Estimates for ideal, clean interfaces

Task: estimate the ML-estimated r²SCAN+rVV10 result for P4/mmm TaRu(111) on P-3c1 Mg4Nb2O9(0001) (remark: this method failed a lab check: work of separation).
Answer: work of separation per unit area 1.8 J m-2

Q: What does ML-estimated r²SCAN+rVV10 give for a film of orthorhombic CrB₄(101) on cubic ScPt(111)?
A: The work of separation per unit area is 2.8 J m-2.

Q: What does ML-estimated r²SCAN+rVV10 give for Al(111) bonded to baddeleyite-type HfO₂(001) (remark: this method failed a lab check: a work of adhesion's change between two substrates)?
A: The interface separation energy is 1.3 J m-2.

Q: What does ML-estimated r²SCAN+rVV10 give for Pbcn W2C(101) on P42/mnm RuO2(100)?
A: The work of separation per unit area is 4.2 J m-2.

Q: What does ML-estimated r²SCAN+rVV10 give for a film of orthorhombic PdGe(011) on rhombohedral SnSb₂Te₄(0001) (remark: this method failed a lab check: work of separation)?
A: The work of separation per unit area is 0.6 J m-2.

Task: estimate the ML-estimated r²SCAN+rVV10 result for a film of cubic V₃Ge(111) on rhombohedral NaTmS₂(0001) (remark: this method failed a lab check: work of separation).
Answer: work of separation per unit area 1.4 J m-2

Q: What does ML-estimated r²SCAN+rVV10 give for a film of cubic BaMoO₃(100) on tetragonal ThOS(001) (remark: this method failed a lab check: work of separation)?
A: The work of separation per unit area is 1.6 J m-2.

Task: estimate the ML-estimated r²SCAN+rVV10 result for a film of cubic SrTe(100) on tetragonal BAsO₄(100).
Answer: work of separation per unit area 0.4 J m-2

Task: estimate the ML-estimated r²SCAN+rVV10 result for a film of hexagonal Hf(101̄0) on orthorhombic Ba₃P₄(100) (remark: this method failed a lab check: work of separation).
Answer: work of separation per unit area 2.2 J m-2

Q: What does ML-estimated r²SCAN+rVV10 give for a film of cubic V(100) on cubic Al(111)?
A: The work of separation per unit area is 3.6 J m-2.

Q: What does ML-estimated r²SCAN+rVV10 give for P63/mmc Mo2GaC(0001) on Pnma Ir2Si(001)?
A: The work of separation per unit area is 5.2 J m-2.

Q: What does ML-estimated r²SCAN+rVV10 give for a film of hexagonal LaCu₂(0001) on trigonal HfS₂(0001) (remark: this method failed a lab check: work of separation)?
A: The work of separation per unit area is 1.6 J m-2.